Estimates, from a fitted model

For each compound: ML-estimated mean atomic volume [Å³]; ML-estimated thermal conductivity [W/(cm K)]; ML-estimated Debye temperature θ_D [K]
BaCoSe$_{2}$O$_{6}$ = 15.34 0.016 282
ZnH$_{5}$C$_{2}$O = 9.58 0.021 303
CaEuMo$_{2}$O$_{8}$ = 14.06 0.029 351
RbB$_{2}$Ag$_{6}$O$_{6}$F = 14.92 0.008 204
ordered Cs$_{0.5}$K$_{0.5}$F (C2/c) = 22.6 0.012 227
SrGa$_{2}$S$_{4}$ = 23.6 0.021 290
Sc$_{2}$SnSe$_{2}$O$_{6}$F$_{4}$ = 14.62 0.017 304
AgCa$_{2}$TiSi$_{2}$O$_{8}$F = 12.47 0.014 477
Cd$_{12}$Si$_{17}$(B$_{4}$O$_{29}$)$_{2}$ = 10.94 0.030 527
SrH5C3SO6 = 10.75 0.016 327
I4/mmm Ba$_{4}$Tl$_{2}$Cu$_{2}$CdO$_{10}$ = 16.01 0.017 286
CeAg2Pb = 23.7 0.12 155
Fd$\bar{3}$m Co$_{3}$Sn$_{3}$S = 16.44 0.021 346
GdVH$_{5}$CO$_{7}$ = 9.89 0.017 398
Cu$_{2}$SiNiSe$_{4}$ = 20.4 0.020 254
YPr$_{0.6}$Ni$_{0.4}$Sb$_{2}$ = 26.2 0.10 249